Task: estimate the ML-DFT (r2SCAN) result for BaCuMn₂ (space group Cmcm).
Answer: 550 nm reflectance 46.1 %

Q: What does ML-DFT (r2SCAN) give for MgPdPtIn (space group F-43m)?
A: The 550 nm reflectance is 52.5 %.

Q: What does ML-DFT (r2SCAN) give for Dy3Ga5 (space group Cmcm)?
A: The 550 nm reflectance is 50.4 %.

Q: What does ML-DFT (r2SCAN) give for Ba₂Ir₄NiSn₃ (space group P-4m2)?
A: The 550 nm reflectance is 51.4 %.

Task: estimate the ML-DFT (r2SCAN) result for La₅Pt₄AsAl₁₅ (space group I4mm).
Answer: 550 nm reflectance 54.5 %

Q: What does ML-DFT (r2SCAN) give for Zr2IrPd5 (space group P63/mmc)?
A: The 550 nm reflectance is 58.5 %.

Task: estimate the ML-DFT (r2SCAN) result for La₃Ru₃Al (space group Cmcm).
Answer: 550 nm reflectance 56.3 %

Q: What does ML-DFT (r2SCAN) give for Mn₃Cu₁₂Sn₂Ge (space group C2/m)?
A: The 550 nm reflectance is 60.7 %.

Q: What does ML-DFT (r2SCAN) give for Cu5ZnAl6 (space group C2/m)?
A: The 550 nm reflectance is 72.0 %.

Task: estimate the ML-DFT (r2SCAN) result for Zr₅CuGa₂ (space group Pbam).
Answer: 550 nm reflectance 52.3 %

Task: estimate the ML-DFT (r2SCAN) result for In3Ga2 (space group P4/mbm).
Answer: 550 nm reflectance 88.8 %

Q: What does ML-r2SCAN+rVV10 give for Cs₂CdO (space group Cmcm)?
A: The 550 nm reflectance is 18.2 %.